Within ML-r2SCAN, the a-SiO2/a-HfO2 interface with Nb–Pb oxide interlayer (cation ratio 75:25) (remark: a learned potential made the glass; this method failed a lab check; the HfO2 is largely crystalline) is found to have a change in threshold voltage of -0.364 V. the a-SiO2/a-HfO2 interface with Ba–P oxide interlayer (cation ratio 75:25) was studied in ML-r2SCAN (remark: a learned potential made the glass; this method failed a lab check; the HfO2 is largely crystalline), where its change in threshold voltage equals -1.179 V. Within ML-r2SCAN, the a-SiO2/a-HfO2 interface with Mo–Ca oxide interlayer (cation ratio 75:25) (remark: a learned potential made the glass; this method failed a lab check; the HfO2 is largely crystalline) is found to have a change in threshold voltage of -0.419 V. the a-SiO2/a-HfO2 interface with Nd–W oxide interlayer (cation ratio 50:50) was studied in ML-r2SCAN (remark: a learned potential made the glass; this method failed a lab check; the HfO2 is largely crystalline), where its change in threshold voltage equals -0.352 V. the a-SiO2/a-HfO2 interface with Th–Ti oxide interlayer (cation ratio 50:50) was studied in ML-r2SCAN (remark: a learned potential made the glass; this method failed a lab check; the HfO2 is largely crystalline), where its change in threshold voltage equals -0.218 V. the a-SiO2/a-HfO2 interface with Y–Al oxide interlayer (cation ratio 75:25) was studied in ML-r2SCAN (remark: a learned potential made the glass; this method failed a lab check; the HfO2 is largely crystalline), where its change in threshold voltage equals -0.288 V. SiO2/HfO2 (amorphous, oxide dipole layer with Ag/Y = 50/50, Ag + Y dose: 3.6×10¹⁴ atoms/cm²) was studied in ML-r2SCAN (remark: a learned potential made the glass; this method failed a lab check; the HfO2 is largely crystalline), where its change in threshold voltage equals -0.855 V. Within ML-r2SCAN, the a-SiO2/a-HfO2 interface with Ac–Ta oxide interlayer (cation ratio 75:25) (remark: a learned potential made the glass; this method failed a lab check; the HfO2 is largely crystalline) is found to have a change in threshold voltage of -0.496 V. the a-SiO2/a-HfO2 interface with Ba–Yb oxide interlayer (cation ratio 50:50) was studied in ML-r2SCAN (remark: a learned potential made the glass; this method failed a lab check; the HfO2 is largely crystalline), where its change in threshold voltage equals -0.917 V. Within ML-r2SCAN, the a-SiO2/a-HfO2 interface with B–Sr oxide interlayer (cation ratio 50:50) (remark: a learned potential made the glass; this method failed a lab check; the HfO2 is largely crystalline) is found to have a change in threshold voltage of -0.783 V. Within ML-r2SCAN, the a-SiO2/a-HfO2 interface with Ga–Sm oxide interlayer (cation ratio 50:50) (remark: a learned potential made the glass; this method failed a lab check; the HfO2 is largely crystalline) is found to have a change in threshold voltage of -0.249 V. Within ML-r2SCAN, the a-SiO2/a-HfO2 interface with Nd–Ta oxide interlayer (cation ratio 75:25) (remark: a learned potential made the glass; this method failed a lab check; the HfO2 is largely crystalline) is found to have a change in threshold voltage of -0.426 V. Within ML-r2SCAN, the a-SiO2/a-HfO2 interface with Nb–Sn oxide interlayer (cation ratio 50:50) (remark: a learned potential made the glass; this method failed a lab check; the HfO2 is largely crystalline) is found to have a change in threshold voltage of -0.159 V. the a-SiO2/a-HfO2 interface with Nd–Ti oxide interlayer (cation ratio 75:25) was studied in ML-r2SCAN (remark: a learned potential made the glass; this method failed a lab check; the HfO2 is largely crystalline), where its change in threshold voltage equals -0.431 V. Within ML-r2SCAN, amorphous SiO2/HfO2 with an oxide layer of 50% Ac and 50% Ti (remark: a learned potential made the glass; this method failed a lab check; the HfO2 is largely crystalline) is found to have a change in threshold voltage of -0.376 V. Within ML-r2SCAN, amorphous SiO2/HfO2 with an oxide layer of Gd (remark: a learned potential made the glass; this method failed a lab check; the HfO2 is largely crystalline) is found to have a change in threshold voltage of -0.446 V.